* Cr2AgSb2TeSe4 (P312): ML-DFT (r2SCAN) spin polarization P at the Fermi energy 55 %
* In2IrCu (No. 119): ML-DFT (r2SCAN) predicted band gap in the presence of spin-orbit coupling 0.00 eV